Rough figures, taken from calculations and perturbed at random.

Using approximate r2SCAN, we find that the vacancy formation energy (VFE) for Pt-vacancy-assisted migration of Pt-site Nb in Pt (remark: The lowest form has the vacancy as far from the guest as the definition allows, so they may repel, and be kept together only by the definition) is about 0.33 eV.
In this work, the E_b for neutral pair from neutral constituents (isolated defects minus complex) for the As_Ge-N_O associate in argutite (GeO2) at the approximate HSE06 level is about 2.14 eV.
When the C_Ge-P_Ge associate in Ge is treated with approximate r2SCAN, the E_b for (C_Ge-P_Ge)¹⁺ from C_Ge⁰ + P_Ge¹⁺ (isolated defects minus complex) is -0.6 eV.
Next is W-vacancy-assisted migration of W-site Ti in W, where approximate r2SCAN puts the vacancy formation energy (VFE) at 3.45 eV.
Based on approximate HSE06+SOC, the conduction-band edge of GaAs above that of In0.1875Ga0.8125As0.5625P0.4375 for the interface of In0.1875Ga0.8125As0.5625P0.4375 with GaAs, coherently strained to (001)-oriented GaAs is estimated at about 0.06 eV.
Approximate HSE06 puts the E_b for (O_i-O_i)⁰ from O_i⁰ + O_i⁰ (isolated defects minus complex) for interstitial O next to interstitial O in hexagonal La2O3 (P-3m1) at about -0.29 eV.
In approximate r2SCAN, the segregation free energy at grain boundaries (ΔF_seg) associated with Mo in Ir at 600 K is -0.04 eV.
The approximate r2SCAN functional places the segregation energy E_seg from the Si0.5Ge0.5 interior for Se in place of Ge or Si at the interface of Si0.5Ge0.5 on Si(111) (0.65×10¹⁴ per cm²) (remark: the alloy is an ordered stand-in) at -0.1 eV.
When the PdCoO2 (01-12)/HfSe3 (001) interface (remark: this method failed a lab check: work of separation) is treated with approximate r²SCAN+rVV10, the W_sep is about 1.3 J/m2.
Within the approximate r2SCAN approximation, the E(As site, 2nd Al0.5Ga0.5As atomic layer) − E(main interface site) for interfacial As-site Se in the Al0.5Ga0.5As/GaAs(001) heterostructure (1.56×10¹⁴ per cm²) takes the value about 0.02 eV.
For RbTbS2 (10-14) on top of ScNiSb (110) (remark: 4f levels left out), approximate r²SCAN+rVV10 with HSE06 band edges gives the conduction-band edge of RbTbS2 above that of ScNiSb as about 0.39 eV.
We consider Co migration by the vacancy mechanism in Pt (Fm-3m, fcc, on Pt's site, paired with a vacancy of Pt) (remark: In r2SCAN the guest polarises the host, so that the supercell has 24 Bohr magnetons at the lowest form, and 20 at the saddle; The program warned of saddle_point at the lowest form or on the highest hop, so an electronic state may not be the lowest), for which the approximate r2SCAN vacancy formation energy (VFE) is 0.2 eV.
Question: For a Σ = 19 (331) boundary in rhodium with sulfur occupying interstice 1 and nitrogen substituting for the large-volume boundary atom, what is the average segregation energy per defect in approximate HSE06 (Ansatz, on a learned potential's structure, coarse mesh)? Answer: -0.76 eV.
We report the approximate HSE06 E_b for neutral pair from neutral constituents (isolated defects minus complex) for P on Te's site next to P on Te's site in zinc-blende CdTe (F-43m) (remark: the host may rearrange around P_Te–P_Te(0)) as about 0.54 eV.
Checked the approximate PBE0 (2−/1−) CTL above the VBM for the C_N-Ca_Al associate in AlN and got 3.75 eV.
In the case of In0.6875Al0.3125As/In0.4375Al0.5625As0.375P0.625 on AlP0.4375Sb0.5625(001), the valence-band edge of In0.6875Al0.3125As above that of In0.4375Al0.5625As0.375P0.625 from approximate HSE06+SOC is 0.48 eV.
The approximate r²SCAN with HSE06 band edges prediction for the electron Schottky barrier of a Cr3Ge contact on AlGaN2 (10-10) (remark: this method failed its lab check) is 1.77 eV.
